## HfO8S2 (space group P-3m1, trigonal)
ML-r2SCAN+rVV10 results
predicted gap slope with log volume: -0.33 eV

## LuO4Ti (space group Immm, orthorhombic)
ML-r2SCAN results
predicted gap slope with log volume: -0.12 eV

## BLaO6W (space group P21, monoclinic)
ML-r2SCAN results
predicted gap slope with log volume: 1.69 eV

## ZnCoP4O12 (space group Immm)
ML-r2SCAN+U results
predicted gap slope with log volume: 1.11 eV

## GeLi2NiO4 (space group Imma, orthorhombic)
ML-r2SCAN+U results
predicted gap slope with log volume: -4.22 eV

## PSScSe3 (space group P-1, triclinic)
ML-r2SCAN+rVV10 results
predicted gap slope with log volume: 1.76 eV

## FeKLaO6W (space group P21, monoclinic)
ML-r2SCAN+U results
predicted gap slope with log volume: 3.86 eV